A fitted model's guesses for real and hypothetical materials (not first-principles results).

ML-r2SCAN gives Ag2ZnRhSr4 [R-3m] a plasma frequency of 3.8 eV.
ML-r2SCAN predicts that Fe2Ta3 [P4/mbm] has a plasma frequency of 3.0 eV.
ML-r2SCAN gives Ti9N10 [R-3m] a plasma frequency of 4.5 eV.
ML-r2SCAN predicts that Rh2Y6S [P2_1/c] has a plasma frequency of 1.6 eV.
ML-r2SCAN predicts that Mg2Ti2Sn6Ir7 [P4mm] has a plasma frequency of 2.7 eV.
ML-r2SCAN predicts that Mo3NiRh4 [I4/mmm] has a plasma frequency of 4.6 eV.
an ML model of the bands' velocities (r2SCAN, with PBEsol's spin-orbit correction) gives Ru6Sn5Sc5 [C222] a plasma energy in r2SCAN of 2.0 eV.
ML-r2SCAN gives Rh4PdCoZn2Sc8 [P1] a plasma frequency of 3.4 eV.
ML-r2SCAN+rVV10, from the Fermi surface predicts that BiMo3 [I4/mmm] has a mean plasma frequency of 4.6 eV.
ML-r2SCAN predicts that Rh2TaScHf2 [P2_1/m] has a plasma frequency of 2.9 eV.
ML-r2SCAN, from the Fermi surface gives Co9Zn2V4Al9 [P4/mmm] a mean plasma frequency of 2.4 eV.
ML-r2SCAN predicts that Al2Fe2Y2C [C2/m] has a plasma frequency of 2.3 eV.
ML-r2SCAN, from the Fermi surface gives Fe3In2Ge [Cmmm] a mean plasma frequency of 4.0 eV.
ML-r2SCAN predicts that Pt2Ge [P4/nmm] has a plasma frequency of 3.3 eV.
ML-r2SCAN gives BaPaO3 [Pm-3m] a plasma energy in r2SCAN of 2.0 eV.
ML-r2SCAN predicts that ZnNiCaSi [R3m] has a plasma frequency of 5.1 eV.